1. film of orthorhombic SrSn(001) on TiO2(100) [P42/mnm], lattice match 3: ML-r2SCAN+rVV10 with HSE06 band edges (remark: this method failed a lab check) electron barrier 0.37 eV
2. Ni2Au2In3 (space group C2/m): ML-r2SCAN bulk modulus 115 GPa
3. junction between Si1−xSnx (x = 0.03125) and Si1−xGex (x = 0.09375), pseudomorphic on Si0.59375Ge0.40625(110): ML-HSE06 + SOC (remark: this method failed a lab check) hole barrier from the first layer into the second 0.00 eV
4. junction between In0.4375Ga0.5625As0.4375Sb0.5625 and InAs0.375P0.1875Sb0.4375, pseudomorphic on GaAs0.375Sb0.625(001): ML-HSE06 + SOC (remark: this method failed a lab check) electron barrier from the first layer into the second -0.18 eV
5. In0.75Al0.25P/In0.5625Ga0.4375As0.125P0.875 on InP(110): ML-HSE06 + SOC (remark: this method failed a lab check) hole barrier from the first layer into the second -0.24 eV
6. InAuMnTe3 (space group Pnma, #62): ML-r2SCAN+rVV10 shear modulus 14.7 GPa
7. junction between AlxGa1−xN (x = 0.75) and In0.3125Al0.1875Ga0.5N, pseudomorphic on GaN(0001): ML-HSE06 + SOC (remark: this method failed a lab check) electron barrier from the first layer into the second -1.50 eV
8. Al2O3 covered by Al3Ca, with 4.5 O/nm² at the interface: ML-r2SCAN (remark: a learned potential made the glass) unrelaxed work of separation 2.22 J/m²